Machine-learning estimates, not calculations

compound & space group & system & functional & remark & result \\
\hline
polar orthorhombic HfO2 & - & In_Hf-Cu_i complex & ML-predicted HSE06 & shallow levels aren't counted & thermodynamic +1/0 level above the valence band 2.56 eV \\
wurtzite GaN & P63mc & Sr in place of one Ga atom paired with an extra, interstitial Ni atom & ML-HSE06 & shallow levels aren't counted & 0/-1 charge-state transition energy above the VBM 2.4 eV \\
monoclinic ZrO2 & P21/c & complex of substitutional In on the Zr sublattice and a N_i interstitial & ML-predicted HSE06 & shallow levels aren't counted & location of ε(0/-2) above the valence band edge 2.84 eV \\
HfZrO4 & Pc & S occupying one O site in the first coordination shell of Mg on the Hf sublattice, an ordered alloy & estimated HSE06 & shallow levels aren't counted & energy of the 0/-2 transition above the valence band top 2.65 eV \\
wurtzite AlN & P63mc & Zr on Al's site next to interstitial Cr & estimated HSE06 & shallow levels aren't counted & position of the +4/+3 level above the VBM 0.08 eV \\
beta-Si3N4 & - & nearest-neighbour configuration of the Ge-on-Si substitution and the Na-on-Si substitution & surrogate HSE06 & shallow levels aren't counted & thermodynamic charge transition level (0/-1) from the valence band 1.03 eV \\
α-Al2O3 & - & Se occupying one O site immediately neighbouring Zn on the Al sublattice & ML-estimated HSE06 & shallow levels aren't counted & transition level for 0/-1 relative to the VBM 2.63 eV \\